## CuLaMg<sub>9</sub>Pd<sub>6</sub>Pt<sub>5</sub> (space group Cm)
ML-r2SCAN results
reflectivity at 650 nm: 63.1 %

## B<sub>2</sub>Ru<sub>2</sub>Y (space group Fddd)
ML-r2SCAN results
reflectivity at 650 nm: 51.6 %

## MgV4Ta5 (space group P4/mmm)
ML-r2SCAN results
reflectivity at 650 nm: 57.3 %

## Y2Pt2Zn3 (space group C2/m)
ML-r2SCAN results
reflectivity at 650 nm: 62.4 %

## Al<sub>3</sub>Ge<sub>2</sub>Hf<sub>3</sub>Ir (space group P-62m)
ML-r2SCAN results
reflectivity at 650 nm: 52.7 %

## Zr3Ni4Sn3 (space group I-4m2)
ML-r2SCAN results
reflectivity at 650 nm: 49.6 %

## La<sub>3</sub>Mg<sub>2</sub>Si<sub>4</sub>Zn<sub>2</sub> (space group Immm)
ML-r2SCAN results
reflectivity at 650 nm: 49.5 %

## IrNi<sub>3</sub>Y<sub>4</sub> (space group Pmm2)
ML-r2SCAN results
reflectivity at 650 nm: 58.4 %